Properties predicted by machine learning (not calculations).

With ML-r2SCAN+rVV10, we obtain for 1L-α-In2Se3 (tetrahedral In down) contacted by Hf(0001) an unrelaxed work of separation W_sep of 5.55 J/m². With ML-r2SCAN+rVV10, we obtain for 1L-GaS contacted by RhTe2 an unrelaxed work of separation W_sep of 0.24 J/m². With ML-r2SCAN+rVV10, we obtain for monolayer antimonene on Co(0001) an unrelaxed work of separation W_sep of 1.45 J/m². With ML-r2SCAN+rVV10, we obtain for 1L-antimonene contacted by Ir(100) an unrelaxed work of separation W_sep of 2.55 J/m². With ML-r2SCAN+rVV10, we obtain for monolayer BiOI on ZrSiSe an unrelaxed work of separation W_sep of 0.24 J/m². With ML-r2SCAN+rVV10, we obtain for 1L-WSSe (Se side down) contacted by Ru(10-11) an unrelaxed work of separation W_sep of 1.33 J/m². With ML-r2SCAN+rVV10, we obtain for 1L-HfSe2 contacted by VTe2 an unrelaxed work of separation W_sep of 0.27 J/m². With ML-r2SCAN+rVV10, we obtain for monolayer PtS2 on Mo(111) an unrelaxed work of separation W_sep of 4.37 J/m². Calculations on 1L-MoSi2N4 contacted by Mo(111) with ML-r2SCAN+rVV10 yield an unrelaxed work of separation W_sep of 0.54 J/m². Calculations on 1L-phosphorene contacted by Zn(0001) with ML-r2SCAN+rVV10 yield an unrelaxed work of separation W_sep of 0.55 J/m². Calculations on 1L-MoS2 contacted by Rh(100) with ML-r2SCAN+rVV10 yield an unrelaxed work of separation W_sep of 1.91 J/m². With ML-r2SCAN+rVV10, we obtain for monolayer GaS on Ta(110) an unrelaxed work of separation W_sep of 4.96 J/m². Calculations on monolayer InSe on Pt3Sn(111) with ML-r2SCAN+rVV10 yield an unrelaxed work of separation W_sep of 0.57 J/m². With ML-r2SCAN+rVV10, we obtain for 1L-SnSe2 contacted by Ag(110) an unrelaxed work of separation W_sep of 1.09 J/m². Calculations on 1L-Bi2Te3 contacted by In(001) with ML-r2SCAN+rVV10 yield an unrelaxed work of separation W_sep of 0.42 J/m². Calculations on 1L-GaSe contacted by Cr(110) with ML-r2SCAN+rVV10 yield an unrelaxed work of separation W_sep of 1.37 J/m².